These calculated values have been blurred a little, so none is exact

Within approximate DFT-HSE06, Be on In's site next to Be on In's site in zinc-blende InP in F-43m (remark: the host may rearrange around Be_In–Be_In(0)) is found to have a transition level above valence band (0/-2) of 0.37 eV.
Interstitial Zn (Zn_i) diffusion in bixbyite Sc2O3 in Ia-3, #206 (+2 charge state) was studied in approximate DFT-r2SCAN, where its migration barrier (in all three dimensions) equals 1.2 eV.
Within approximate DFT-HSE06, a Se-for-As substitution neighboring a Si-for-As substitution in ZB GaAs is found to have a binding energy (positive if they attract) (Se_As(+1) + Si_As(-1) → Se_As–Si_As(0)) of 0.47 eV.
C on N's site next to P on N's site in wurtzite GaN in P63mc was studied in approximate DFT-HSE06, where its transition level above valence band (+3/+1) equals -0.1 eV.
A La-for-Al substitution neighboring Cu in an interstitial position in alpha-Al2O3 was studied in approximate DFT-HSE06 (remark: La_Al–Cu_i(+2) is lower with its parts further apart), where its binding energy (positive if they attract) (La_Al(0) + Cu_i(+2) → La_Al–Cu_i(+2)) equals 0.16 eV.
Within approximate DFT-HSE06, a S-for-As substitution neighboring H in an interstitial position in CuAu-type InGaAs2 (ordered mixed crystal) is found to have a binding energy (positive if they attract) (S_As(+1) + H_i(+1) + 2 e⁻ → S_As–H_i(0)) of 0.7 eV.
N on O's site next to Sn on In's site in bixbyite In2O3 in Ia-3 was studied in approximate DFT-HSE06, where its binding energy (positive if they attract) (N_O(0) + Sn_In(+1) → N_O–Sn_In(+1)) equals 0.22 eV.
An As-for-Si substitution neighboring an As-for-Si substitution in quartz (SiO2) in P3_221, #154 was studied in approximate DFT-HSE06, where its binding energy (positive if they attract) (Fermi level at the valence band's top) equals -1.1 eV.
Interstitial F (F_i) diffusion in rock-salt TiC in Fm-3m, #225 was studied in approximate DFT-r2SCAN, where its migration barrier (in all three dimensions) equals 4.1 eV.
A La-for-Zr substitution neighboring a vacancy on the O sublattice in HfZrO4 in Pc, #7 (ordered mixed crystal) was studied in approximate DFT-HSE06, where its binding energy (positive if they attract) (Fermi level at mid-gap) equals 1.24 eV.
La on Zr's site next to Si on Zr's site in monoclinic ZrO2 in P21/c was studied in approximate DFT-HSE06 (remark: the host may rearrange around La_Zr–Si_Zr(+1); the host may rearrange around La_Zr–Si_Zr(+2)), where its transition level above valence band (+2/+1) equals 0.4 eV.
A C-for-O substitution neighboring a Si-for-Hf substitution in ferroelectric orthorhombic HfO2 was studied in approximate DFT-HSE06 (remark: some electrons of C_O–Si_Hf(-4) may be the host's own), where its binding energy (positive if they attract) (C_O(-2) + Si_Hf(-2) → C_O–Si_Hf(-4)) equals 0.27 eV.
An O-for-N substitution neighboring an O-for-N substitution in β-Si3N4 was studied in approximate DFT-HSE06, where its binding energy (positive if they attract) (O_N(+1) + O_N(+1) → O_N–O_N(+2)) equals -0.22 eV.
Within approximate DFT-r2SCAN, Zn migration by the interstitial mechanism in La2O3 in P-3m1 (hexagonal, charge 0) is found to have a migration barrier (within the (0 0 1) plane) of 0.76 eV.
A vacancy on the W sublattice neighboring H in an interstitial position in 2H-WSe2 in P6_3/mmc, #194 was studied in approximate DFT-HSE06 (remark: at or just beyond a band edge in HSE06), where its transition level above valence band (-2/-3) equals 1.92 eV.
Within approximate DFT-HSE06, the Sn–vacancy pair in cubic diamond (C) is found to have a transition level above valence band (+1/0) of 0.51 eV.
Within approximate DFT-r2SCAN, vacancy-assisted diffusion of substitutional Si on Y sites in rhombohedral YOF in R-3m, #166 (-2 charge state) is found to have a migration barrier (within the (0 0 1) plane) of 2.98 eV.
Within approximate DFT-HSE06, Al on Ge's site next to In on Ge's site in diamond-cubic Ge in Fd-3m is found to have a binding energy (positive if they attract) (Fermi level at mid-gap) of -0.83 eV.
A substitutional S impurity neighboring C in an interstitial position in diamond cubic Si was studied in approximate DFT-HSE06 (remark: S_Si–C_i can rearrange into a lower defect), where its binding energy (positive if they attract) (S_Si(+1) + C_i(0) → S_Si–C_i(+1)) equals 1.88 eV.
Within approximate DFT-r2SCAN, interstitial H (H_i) diffusion in cuprite Cu2O in Pn-3m, #224 (-1 charge state) (remark: The lowest form's or the saddle's largest moves, in the smaller cell and then in HSE06, add up to over 0.8 Å, so HSE06's value is less sure) is found to have a migration barrier (in all three dimensions) of 0.23 eV.
A Ga-for-Al substitution neighboring a N interstitial in wurtzite AlN was studied in approximate DFT-HSE06, where its transition level above valence band (0/-1) equals 2.49 eV.
Within approximate DFT-HSE06, Be on Ga's site next to a vacancy of Ga in beta-Ga2O3 in C2/m (remark: Be_Ga–v_Ga(0) can rearrange into a lower defect; Be_Ga–v_Ga can rearrange into a lower defect) is found to have a transition level above valence band (0/-2) of 1.71 eV.
A W-for-In substitution neighboring H in an interstitial position in InGaZnO4 in P2/m, #10 (ordered mixed crystal) was studied in approximate DFT-HSE06, where its binding energy (positive if they attract) (W_In(+1) + H_i(+1) → W_In–H_i(+2)) equals 0.41 eV.
An As-for-Si substitution neighboring a Sc-for-Si substitution in 4H-SiC was studied in approximate DFT-HSE06, where its binding energy (positive if they attract) (As_Si(+1) + Sc_Si(-1) → As_Si–Sc_Si(0)) equals 0.33 eV.